{"formula": "Mo₃Ge/4H-SiC(0001) interface", "xc": "ML-DFT-r2SCAN", "specific interface energy γ_i [J m-2]": 2.08}
{"formula": "NbIr/In₂AsP(001) interface", "xc": "ML-DFT-r2SCAN", "specific interface energy γ_i [J m-2]": 0.71}
{"formula": "RhBi/Si(111) interface", "xc": "ML-DFT-r2SCAN", "specific interface energy γ_i [J m-2]": -0.81}
{"formula": "YSb/AlGaN₂(0001̄) interface", "xc": "ML-DFT-r2SCAN", "specific interface energy γ_i [J m-2]": 1.02}
{"formula": "LaIr₂/AlAs(110) interface", "xc": "ML-DFT-r2SCAN", "specific interface energy γ_i [J m-2]": 0.40}
{"formula": "TaB2 on Ga2AsSb(001)", "xc": "ML-DFT-r2SCAN", "specific interface energy γ_i [J m-2]": 1.34}
{"formula": "GdSi on InGaAs2(110)", "xc": "ML-DFT-r2SCAN", "specific interface energy γ_i [J m-2]": -0.45}
{"formula": "Ta2Co on InAs(110)", "xc": "ML-DFT-r2SCAN", "specific interface energy γ_i [J m-2]": 0.78}
{"formula": "Sr₅Ge₃/GaN(0001̄) interface", "xc": "ML-DFT-r2SCAN", "specific interface energy γ_i [J m-2]": 1.06}
{"formula": "BeCo/Ga₂AsSb(001) interface", "xc": "ML-DFT-r2SCAN", "specific interface energy γ_i [J m-2]": 0.99}
{"formula": "Pd₂Si/CdTe(001) interface", "xc": "ML-DFT-r2SCAN", "specific interface energy γ_i [J m-2]": 0.91}
{"formula": "WC/CdTe(001) interface", "xc": "ML-DFT-r2SCAN", "specific interface energy γ_i [J m-2]": 2.64}
{"formula": "ZrB₂/AlGaAs₂(001) interface", "xc": "ML-DFT-r2SCAN", "specific interface energy γ_i [J m-2]": 1.58}
{"formula": "Ni₃Ge/4H-SiC(0001̄) interface", "xc": "ML-DFT-r2SCAN", "specific interface energy γ_i [J m-2]": 1.22}
{"formula": "ZrB₂/In₂AsP(001) interface", "xc": "ML-DFT-r2SCAN", "specific interface energy γ_i [J m-2]": 1.38}
{"formula": "Sm/c-BN(110) interface", "xc": "ML-DFT-r2SCAN", "specific interface energy γ_i [J m-2]": 1.48}
{"formula": "Ti₂N/BAs(001) interface", "xc": "ML-DFT-r2SCAN", "specific interface energy γ_i [J m-2]": 1.11}
{"formula": "MoB on CdS(10-10)", "xc": "ML-DFT-r2SCAN", "specific interface energy γ_i [J m-2]": 1.75}
{"formula": "Lu₅Si₃/GaN(0001) interface", "xc": "ML-DFT-r2SCAN", "specific interface energy γ_i [J m-2]": -0.45}
{"formula": "CaSi on GaN(0001)", "xc": "ML-DFT-r2SCAN", "specific interface energy γ_i [J m-2]": 0.98}
{"formula": "Er₅Si₃/ZnO(101̄0) interface", "xc": "ML-DFT-r2SCAN", "specific interface energy γ_i [J m-2]": -4.20}
{"formula": "NbPd3 on AlGaAs2(001)", "xc": "ML-DFT-r2SCAN", "specific interface energy γ_i [J m-2]": 0.56}
{"formula": "ReSi on 4H-SiC(0001)", "xc": "ML-DFT-r2SCAN", "specific interface energy γ_i [J m-2]": 1.97}
{"formula": "Y2C on β-Ga2O3(-201)", "xc": "ML-DFT-r2SCAN", "specific interface energy γ_i [J m-2]": -6.25}